Estimates, from a fitted model

Columns: ML-estimated energy gap [eV]; ML-estimated Young's modulus [GPa]; ML-estimated bulk modulus [GPa]; ML-estimated Debye temperature [K]; ML-estimated formation enthalpy [eV per atom]
Ga0.97Al0.03As 1.46, 110, 74, 343, -0.42
HgGa2O4 2.98, 130, 160, 327, -1.72
TmDyS3 2.31, 90, 80, 277, -2.32
Bi5As2S9Cl3 1.56, 40, 30.0, 186, -0.45
MgGa2Te4 1.80, 41, 30.4, 194, -0.60
Bi2Ag2GeS6 1.40, 47, 41.8, 201, -0.32
Ta0.3Hf0.7N0.5O1.5 2.74, 280, 226, 438, -3.05
Cu2NiSn0.94Ge0.06Se4 (space group I-4) 1.05, 60, 61, 234, -0.33
W2InCsO6 (space group Pnma) 1.26, 140, 111, 328, -2.04
Sr2Cu2O4Te 1.93, 90, 77, 299, -1.82
MoPr3Cl3O6 3.05, 110, 91, 328, -3.03
Gd2Si3O9 6.71, 130, 104, 458, -3.46
Cd2Si0.5Sn0.5 0.34, 63, 52, 210, 0.02
TaNdBa2O6 4.36, 150, 139, 355, -3.42
CdMn7Se8 2.67, 43, 51, 207, -0.79
KGdO6Te2 3.70, 56, 42.5, 260, -2.03
AlCa4B4HO12 6.63, 120, 97, 579, -3.05
La1.95Pr0.05SeO2 3.69, 130, 94, 328, -3.53
Mo5Na2O16 2.76, 66, 47.5, 344, -2.00
Ag3.5Cu3.5GeSe5I 1.05, 45, 53, 180, -0.24
In0.12Ga1.88HgSe4 1.91, 53, 40.0, 204, -0.61
Li4Cs9Ga4S12 3.80, 30, 22.6, 194, -1.40
V2Ni5O10 2.21, 170, 151, 545, -1.75
Ba3In2As4O16 (space group P21/c) 3.47, 80, 64, 330, -2.18